largely disordered WY on top of a-Al2O3
functional: ML-r²SCAN
remark: a learned potential made the glass; this method failed a lab check
effective work function: 3.3 eV

(001)-oriented Ni5Si2B surface (space group I4/mcm)
functional: ML-r²SCAN
adsorption energy of O by r2SCAN: -0.4 eV

GaBP2 (space group P-4m2), neutral V(B) defect, boron-rich environment
functional: ML-r²SCAN
formation energy: 3.2 eV

Sr(111)/B-terminated aluminium diboride-structured HfB2(0001) stack
functional: ML-r²SCAN+rVV10
remark: this method failed a lab check
work of separation: 3.4 J/m²

CdS/Zn0.8125Cd0.1875S0.875Se0.125 heterojunction, strained to Ge (110)
functional: ML-HSE06 with spin–orbit coupling
remark: this method failed a lab check
electron barrier from the first layer into the second: 0.5 eV

ordered BeSnAs1.5P0.5 (space group C2), N(As) defect
functional: ML-HSE06
remark: further charges may be stable
transition level above valence band (0/-1): 1.2 eV

amorphous Y0.52Zr0.48O1.74
functional: ML-r²SCAN+rVV10
remark: a learned potential made the glass
density: 5.3 g/cm³

single-layer GaS/RhTe2 interface
functional: ML-r²SCAN+rVV10
unrelaxed work of separation: 0.2 J/m²

Ir8H8Be2S16 (space group P2_1/c)
functional: ML-HSE06
predicted band gap: 2.1 eV

monolayer PdSe2 on graphite
functional: ML-r²SCAN+rVV10
unrelaxed work of separation: 0.3 J/m²

Ba3Nd4In4Rh4 (space group P2/c)
functional: ML-r²SCAN
remark: 4f levels left out
predicted band gap: 0.0 eV

SrMgNiBr3Cl3 (space group P4_2/mnm), temp. 300 K
functional: ML-r²SCAN+U
isotopically pure lattice thermal conductivity: 1.2 W/(m K)

NiAl(110)/pseudobrookite-structured Ta3N5(110) stack
functional: ML-r²SCAN+rVV10 with HSE06 band edges
electron barrier: 0.4 eV

Ni4OF6 (space group C2/c)
functional: ML-HSE06
predicted band gap: 5.0 eV

EuPdP (space group P6_3/mmc)
functional: ML-r²SCAN
predicted band gap: 0.0 eV

C9H18N2O3S (space group P2_1)
functional: ML-r²SCAN+rVV10
formation energy: -0.3 eV/atom